Machine-learning estimates, not calculations

1. hexagonal CuI (0001)B deposited on rhombohedral Bi<sub>2</sub>Se<sub>3</sub> (0001): estimated r2SCAN+rVV10 interfacial work of separation 0.22 J/m2
2. cubic Ta (110) deposited on cubic C (110): estimated r2SCAN+rVV10 (remark: this method failed a lab check: work of separation) interfacial work of separation 6.05 J/m2